Estimated by a model fitted to DFT

Crystal	Space group	System	Theory	Result
diamond-cubic Ge	Fd-3m	Au occupying one Ge site paired with the Sn-on-Ge substitution at nearest-neighbour distance	ML-estimated HSE06	binding energy of the -1 complex 0.18 eV
α-quartz SiO2	-	vacancy of O next to interstitial F	ML-estimated HSE06	fixed-charge binding energy for v_O(+2) + F_i(-1) → v_O–F_i(+1) 4.79 eV
cassiterite (SnO2)	-	nearest-neighbour pair of I on the O sublattice and interstitial Be	ML-estimated HSE06	binding energy (positive if they attract) (Fermi level at mid-gap) -0.59 eV
α-Al2O3	-	Sc_Al-Cu_i complex	ML-predicted HSE06	binding energy associated with Sc_Al(0) + Cu_i(+2) → Sc_Al–Cu_i(+2) 0.25 eV
bixbyite Sc2O3	-	Cl on O's site next to I on O's site	ML-estimated HSE06	binding energy associated with Cl_O(+1) + I_O(+2) → Cl_O–I_O(+3) 0.06 eV
monoclinic HfO2	P21/c	Sn atom occupying a Hf site paired with a K atom at an interstitial site	ML-HSE06	binding energy with the Fermi level at mid-gap 0.22 eV
silicon	-	Ag on Si's site next to interstitial Co	estimated HSE06	binding energy (attraction positive) for Ag_Si(-1) + Co_i(+1) → Ag_Si–Co_i(0) 1.1 eV
zinc-blende GaAs	-	As_Ga-Li_i pair	ML-estimated HSE06	binding energy (positive if they attract) (Fermi level at the conduction band's bottom) 0.37 eV
wurtzite GaN	-	nearest-neighbor pair of a nitrogen vacancy and a S_N substitution	surrogate HSE06	binding energy of the complex formed via S_N(+1) + v_N(0) → S_N–v_N(+1) 0.42 eV
fluorite CeO2	-	nearest-neighbor pair of a chromium interstitial and zinc replacing a cerium atom	ML-predicted HSE06	neutral complex dissociation energy 5.42 eV
rock-salt MgO	-	complex of an extra K atom between lattice sites and S substituting for O at nearest-neighbour separation	estimated HSE06	binding energy (positive if they attract) (S_O(0) + K_i(+1) → S_O–K_i(+1)) 0.12 eV
h-BN	P63/mmc	interstitial Cl atom and a single Be atom replacing B on neighbouring sites	ML-HSE06	fixed-charge binding energy for Be_B(0) + Cl_i(+1) → Be_B–Cl_i(+1) 1.62 eV